ML-r2SCAN+rVV10 gives orthorhombic Ca₃PbSe₄ (Pmmm) an electron band mass of 0.28 m_0. ML-r2SCAN+rVV10 gives Fd-3m Ge(100) on I4/mmm La2O2Te(101), fit 2 (remark: this method failed a lab check) a work of separation W_sep of 0.84 J/m^2. ML-hybrid DFT (HSE06) predicts that monoclinic BBiS₄Sn (P2₁) has a high-frequency dielectric constant of 7.33. ML-DFT (r2SCAN) gives the (11-22) surface of Ho5MgIn3 (P63/mcm) a surface energy σ of 1.12 J/m^2.